# A fitted model's guesses for materials that may not exist

| Compound | Space group | Functional | Remark | Minimum lattice thermal conductivity [W m-1 K-1] |
|---|---|---|---|---|
| tetragonal ScRu2Si2 | I4/mmm, #139 | ML-r²SCAN | probably metallic, and in good metals electrons carry most of the heat | 1.18 |
| cubic Mg2ZrCu | F-43m, #216 | ML-r²SCAN | probably metallic, and in good metals electrons carry most of the heat | 0.91 |
| tetragonal Ru4RhAg3 | P4/mmm, #123 | ML-r²SCAN | probably metallic, and in good metals electrons carry most of the heat | 0.94 |
| tetragonal CoNiGa2 | P4/mmm, #123 | ML-r²SCAN | probably metallic, and in good metals electrons carry most of the heat | 1.20 |
| orthorhombic Hf4Zr4SN3 | Cmmm, #65 | ML-r²SCAN | probably metallic, and in good metals electrons carry most of the heat | 1.01 |
| tetragonal LaY2ZrO | P4/mmm, #123 | ML-r²SCAN | probably metallic, and in good metals electrons carry most of the heat | 0.646 |
| tetragonal AuRu | P4/mmm, #123 | ML-r²SCAN | probably metallic, and in good metals electrons carry most of the heat | 0.754 |
| monoclinic La3Pt2Ga4 | C2/m, #12 | ML-r²SCAN | probably metallic, and in good metals electrons carry most of the heat | 0.548 |